A fitted model's guesses for known or invented materials:

ML-DFT (r2SCAN) gives Ba3SrV4N12 [Cmmm] a bulk elastic modulus of 85 GPa.

ML-DFT (r2SCAN) gives SmAl23GeSi5O48 [Pm] a bulk elastic modulus of 195 GPa.